Machine-learning estimates, not calculations

With ML-estimated HSE06, we obtain for substitutional In on the Hf sublattice paired with Se in place of one O atom in monoclinic HfO2 (P21/c) a binding energy of the pair in charge state +5 of 1.99 eV.